{"formula": "glassy SiO2–ZnO–WO3–Ga2O3 (37.4 mol% SiO2, 37.4 mol% ZnO, 18.2 mol% WO3, 7 mol% Ga2O3)", "xc": "ML-r²SCAN", "remark": "a learned potential made the glass", "static relative permittivity": 8.0}
{"formula": "rhombohedral C2Na3Pd", "sg": "R-3m", "case": "(0001) surface plane", "xc": "ML-r²SCAN", "γ_surf [J/m2]": 0.28}
{"formula": "ZnSiSb2", "sg": "I-42d", "case": "(001) surface, from the bulk band edges", "xc": "ML-r²SCAN+rVV10", "ionization potential [eV]": 4.81}
{"formula": "LaGa2 on β-Ga2O3(100)", "xc": "ML-r²SCAN", "interface energy [J/m2]": -0.97}
{"formula": "V2H/SiGe(001) stack", "xc": "ML-r²SCAN with HSE06 band edges", "remark": "this method failed a lab check", "n-type Schottky barrier [eV]": 0.65}
{"formula": "monoclinic Ag2Se3SiTeZn", "sg": "Cm", "case": "(010) surface plane", "xc": "an ML model of the study of adsorption in HSE06+D4 (starting from r²SCAN's structures)", "ΔE_ads of S (HSE06-D4) [eV]": 0.06}
{"formula": "rhombohedral BiIMo6Te6", "sg": "R-3", "xc": "ML-r²SCAN+D4", "compression modulus [GPa]": 34.2}
{"formula": "rhombohedral BCl2KO3Zn2", "sg": "R32", "case": "Ga incorporated on the B sublattice", "xc": "ML-r²SCAN with HSE06 band edges", "remark": "further charges may be stable", "(-/0) acceptor level above the valence band [eV]": 4.99}
{"formula": "WNi4 on GaP(001)", "xc": "ML-r²SCAN with HSE06 band edges", "remark": "this method failed a lab check", "n-type Schottky barrier [eV]": 1.29}
{"formula": "tetragonal CrCu4S4", "sg": "I-42m", "xc": "ML-r²SCAN+rVV10", "formation energy per atom [eV atom⁻¹]": -0.42}
{"formula": "tetragonal AgAuIn2Si4", "sg": "I-4", "xc": "ML-r²SCAN+rVV10", "compression modulus [GPa]": 82}
{"formula": "glassy Ge11As49Se32S8 (at.%)", "xc": "ML-r²SCAN+D3", "remark": "a learned potential made the glass", "predicted band gap E_g excluding band-tail states [eV]": 1.54}